# ML estimates for known or invented materials (not calculations)

junction between SrZr0.25Sn0.75O3 and La0.5Y0.5LuO3 (substrate: PrScO3(001)) by an ML model of a dielectric-dependent hybrid + spin-orbit coupling (remark: this method failed a lab check) → hole barrier from the first layer into the second -1.20 eV
junction between SrZrO3 and K0.5Na0.5SbO3 (substrate: PbTiO3(001)) by an ML model of a dielectric-dependent hybrid + spin-orbit coupling (remark: this method failed a lab check) → hole barrier from the first layer into the second 0.22 eV
junction between NaSbO3 and LaAl0.25Lu0.75O3 (substrate: SrTiO3(001)) by an ML model of a dielectric-dependent hybrid + spin-orbit coupling (remark: this method failed a lab check) → hole barrier from the first layer into the second -1.34 eV
junction between BaZrO3 and BaZr0.75Sn0.25O3 (substrate: PrScO3(001)) by an ML model of a dielectric-dependent hybrid + spin-orbit coupling (remark: this method failed a lab check) → hole barrier from the first layer into the second 0.11 eV
junction between CaSn0.5Ti0.5O3 and PbHfO3 (substrate: K0.5Ag0.5Ta0.5Nb0.5O3(001)) by an ML model of a dielectric-dependent hybrid + spin-orbit coupling (remark: this method failed a lab check) → hole barrier from the first layer into the second -1.19 eV
junction between β-Al1.5In0.25Ga0.25O3 and β-Al0.5In0.25Ga1.25O3 (substrate: β-AlIn0.5Ga0.5O3(010)) by an ML model of a dielectric-dependent hybrid + spin-orbit coupling (remark: this method failed a lab check) → hole barrier from the first layer into the second -0.30 eV
Ba0.5Pb0.5Hf0.25Sn0.75O3/SrHfO3 on GdScO3(001) by an ML model of a dielectric-dependent hybrid + spin-orbit coupling (remark: this method failed a lab check) → hole barrier from the first layer into the second 0.58 eV
β-Al0.5In0.5GaO3/β-In0.5Ga1.5O3 on β-Ga2O3(001) by an ML model of a dielectric-dependent hybrid + spin-orbit coupling (remark: this method failed a lab check) → hole barrier from the first layer into the second 0.09 eV
junction between SrHfO3 and NaNb0.75Sb0.25O3 (substrate: LaLuO3(001)) by an ML model of a dielectric-dependent hybrid + spin-orbit coupling (remark: this method failed a lab check) → hole barrier from the first layer into the second -0.56 eV
KNbO3/PbHfO3 on SrTiO3(001) by an ML model of a dielectric-dependent hybrid + spin-orbit coupling (remark: this method failed a lab check) → hole barrier from the first layer into the second -0.87 eV
junction between La0.5Bi0.5ScO3 and LaGa0.25Sc0.75O3 (substrate: GdScO3(001)) by an ML model of a dielectric-dependent hybrid + spin-orbit coupling (remark: this method failed a lab check) → hole barrier from the first layer into the second 0.86 eV
junction between β-Al0.5In0.5GaO3 and β-AlGaO3 (substrate: β-Ga2O3(010)) by an ML model of a dielectric-dependent hybrid + spin-orbit coupling (remark: this method failed a lab check) → hole barrier from the first layer into the second 0.22 eV
junction between BiIn0.75Lu0.25O3 and Ba0.5Pb0.5TiO3 (substrate: KTaO3(001)) by an ML model of a dielectric-dependent hybrid + spin-orbit coupling (remark: this method failed a lab check) → hole barrier from the first layer into the second 0.11 eV
junction between LaAl0.25Sc0.75O3 and KNbO3 (substrate: KTaO3(001)) by an ML model of a dielectric-dependent hybrid + spin-orbit coupling (remark: this method failed a lab check) → hole barrier from the first layer into the second -0.09 eV
Ba0.5Ca0.5Hf0.25Ti0.75O3/LaScO3 on KNbO3(001) by an ML model of a dielectric-dependent hybrid + spin-orbit coupling (remark: this method failed a lab check) → hole barrier from the first layer into the second -0.04 eV
PbZrO3/La0.5Y0.5Al0.25Sc0.75O3 on BaSn0.5Ge0.5O3(001) by an ML model of a dielectric-dependent hybrid + spin-orbit coupling (remark: this method failed a lab check) → hole barrier from the first layer into the second 0.81 eV